# Properties predicted by machine learning for real and hypothetical materials (not first-principles results)

Calculations on the (0001) face of Pt₂S₃ (R-3m, #166) with ML-r2SCAN yield a r2SCAN-calculated adsorption energy E_ads for OH of 1.40 eV. With ML-r2SCAN, we obtain for Na₂Mg₃C₃O₅ (P2₁/m, #11) an electron band mass of 1.43 m_0. With ML-r2SCAN+rVV10, we obtain for non-crystalline Ge–Te–Se–S (24 at.% Ge, 34 at.% Te, 35 at.% Se and 7 at.% S) (remark: a learned potential made the glass) a density of 4.63 g/cm^3. With ML-r2SCAN, we obtain for La₂Ir₉Si (Immm, #71) a formation energy per atom of -0.53 eV atom⁻¹. Calculations on an In₄Sn₃O₁₂ (01-1) (P-1)/lithium selenide (111) (Fm-3m) junction with ML-r2SCAN+rVV10 with HSE06 band edges yield a valence band discontinuity ΔEv (positive if higher in In₄Sn₃O₁₂) of -1.99 eV. Calculations on non-crystalline zirconium lanthanum oxide (La/(Zr+La) = 0.14) with ML-r2SCAN+rVV10 (remark: a learned potential made the glass) yield a density of 5.63 g/cm^3. With ML-r2SCAN+rVV10, we obtain for non-crystalline SiMgON (38.1 at.% Si, 3.3 at.% Mg, 17 at.% O and 41.6 at.% N) (remark: a learned potential made the glass) a density of 2.90 g/cm^3. With ML-r2SCAN+rVV10 with HSE06 band edges, we obtain for a silicon triboride (010) (Imma)/molybdenum ditelluride (0001) (P6₃/mmc) junction a valence band discontinuity ΔEv (positive if higher in SiB₃) of -0.71 eV.